Estimated by a model fitted to DFT

film of hexagonal Ru(10$\bar{1}$1) on hexagonal Re(0001)
functional: estimated r²SCAN+rVV10
W$_{sep}$: 6.2 J/m2

film of monoclinic Ni$_3$Sn$_4$(100) on HfO$_2$(100) [Pca2$_1$]
functional: estimated r²SCAN+rVV10
remark: this method failed a lab check: work of separation
W$_{sep}$: 1.3 J/m2

film of trigonal V$_6$C$_5$(0001) on cubic Ti$_3$InN(111)
functional: estimated r²SCAN+rVV10
W$_{sep}$: 5.4 J/m2

film of tetragonal TaP(103) on cubic V(100)
functional: estimated r²SCAN+rVV10
W$_{sep}$: 4.2 J/m2

film of cubic ZrIr$_3$(100) on orthorhombic FeAl$_3$Si$_2$(001)
functional: estimated r²SCAN+rVV10
W$_{sep}$: 5.5 J/m2

film of tetragonal GdVO$_4$(100) on tetragonal TbAsO$_4$(100)
functional: estimated r²SCAN+rVV10
W$_{sep}$: 1.7 J/m2

Pt(001) in contact with Ni$_2$Si(210)
functional: estimated r²SCAN+rVV10
remark: this method has passed no lab check, and failed one on pairs that react
W$_{sep}$: 4.5 J/m2

P4/nmm BaHCl(001) on I-42m Zr3GeO8(001)
functional: estimated r²SCAN+rVV10
W$_{sep}$: 0.4 J/m2

film of cubic LuMg(110) on cubic TaN(100)
functional: estimated r²SCAN+rVV10
W$_{sep}$: 2.9 J/m2

film of cubic V$_3$Si(100) on rhombohedral CuCrO$_2$(1$\bar{1}$02)
functional: estimated r²SCAN+rVV10
remark: this method failed a lab check: work of separation
W$_{sep}$: 2.1 J/m2

I41/amd MoB(001) on Pnma TiSi(210)
functional: estimated r²SCAN+rVV10
W$_{sep}$: 3.6 J/m2

film of tetragonal Gd$_2$BiO$_2$(001) on monoclinic Ta$_6$S(001)
functional: estimated r²SCAN+rVV10
W$_{sep}$: 3.1 J/m2

film of hexagonal WC(10$\bar{1}$0) on cubic ZnAl$_2$O$_4$(111)
functional: estimated r²SCAN+rVV10
remark: this method failed a lab check: work of separation
W$_{sep}$: 1.6 J/m2

film of tetragonal Cu$_2$ZnSiTe$_4$(110) on cubic Rb$_2$Te(110)
functional: estimated r²SCAN+rVV10
W$_{sep}$: 0.6 J/m2

film of hexagonal YCu$_5$(0001) on tetragonal CoGa$_3$(001)
functional: estimated r²SCAN+rVV10
W$_{sep}$: 2.9 J/m2

film of tetragonal Ta$_2$Se(001) on monoclinic TaON(111)
functional: estimated r²SCAN+rVV10
remark: this method failed a lab check: work of separation
W$_{sep}$: 0.4 J/m2

film of tetragonal In(110) on orthorhombic GeS(100)
functional: estimated r²SCAN+rVV10
remark: this method failed a lab check: work of separation
W$_{sep}$: 0.5 J/m2

I4/mmm TiAl3(001) on Pm-3m LaPb3(100)
functional: estimated r²SCAN+rVV10
W$_{sep}$: 1.9 J/m2

film of hexagonal CdS(11$\bar{2}$0) on orthorhombic Sr$_3$GeO(100)
functional: estimated r²SCAN+rVV10
W$_{sep}$: 1.3 J/m2

film of orthorhombic NiB(010) on cubic SrMg(111)
functional: estimated r²SCAN+rVV10
W$_{sep}$: 2.2 J/m2

Cr(110) in contact with Ta$_2$B(101)
functional: estimated r²SCAN+rVV10
remark: this method has passed no lab check, and failed one on pairs that react
W$_{sep}$: 4.3 J/m2

film of cubic ScNi$_2$(110) on tetragonal CuInSe$_2$(110)
functional: estimated r²SCAN+rVV10
remark: this method failed a lab check: work of separation
W$_{sep}$: 2.5 J/m2

P213 RhSi(111) on R-3m AgScO2(0001)
functional: estimated r²SCAN+rVV10
remark: this method failed a lab check: work of separation
W$_{sep}$: 2.7 J/m2

film of cubic PtAl(111) on cubic K(110)
functional: estimated r²SCAN+rVV10
W$_{sep}$: 1.5 J/m2